Rb6Ca3GaSeBr13 [C2]; ML-r2SCAN+rVV10; mean sound speed 1.8 km/s
SrPdAg2As [Cmcm]; ML-r2SCAN; mean sound speed 2.0 km/s
Bi2Rh3Pt3 [Pmmm]; ML-r2SCAN; mean sound speed 2.2 km/s
Ca3MnN3 [R-3c]; ML-r2SCAN; mean sound speed 4.4 km/s
Ni3TiSn2(PO4)6 [R3]; ML-r2SCAN+U+rVV10; mean sound speed 4.3 km/s
La3Rh2AuSn3 [R-3m]; ML-r2SCAN; mean sound speed 2.3 km/s
La3Al2Si4 [C2/m]; ML-r2SCAN; mean sound speed 3.4 km/s
Ir9W4Co [P63/mmc]; ML-r2SCAN; mean sound speed 3.4 km/s
La2NpTe2Se4 [C2]; ML-r2SCAN; mean sound speed 2.1 km/s
HfYSi [P-62m]; ML-r2SCAN; mean sound speed 3.1 km/s
LaCr3Fe4O12 [Immm]; ML-r2SCAN+U; mean sound speed 4.7 km/s
Sr2AuN [R-3m]; ML-r2SCAN; mean sound speed 2.2 km/s
YIr6B5 [C2/m]; ML-r2SCAN; mean sound speed 3.1 km/s
Ni13Ge2 [P-1]; ML-r2SCAN; mean sound speed 3.4 km/s
TlAg4S3 [P4/mmm]; ML-r2SCAN; mean sound speed 1.5 km/s
LaPtAl2Zr [I4mm]; ML-r2SCAN; mean sound speed 2.5 km/s
Na2SSe4 [Fddd]; ML-r2SCAN; mean sound speed 1.6 km/s
B2 DyCd; ML-r2SCAN; mean sound speed 2.0 km/s
Mg6Sb2PN [Fm-3m]; ML-r2SCAN; mean sound speed 4.0 km/s
Y12MgCu6 [Im-3]; ML-r2SCAN; mean sound speed 2.5 km/s
GdAsS [Pnma]; ML-r2SCAN; mean sound speed 3.2 km/s
Na2Ag2TeSeCl12 [Cm]; ML-r2SCAN+rVV10; mean sound speed 1.6 km/s
Sc2PtZn [P21/m]; ML-r2SCAN; mean sound speed 2.3 km/s
Pa3Co3Sb4 [P-1]; ML-r2SCAN; mean sound speed 2.5 km/s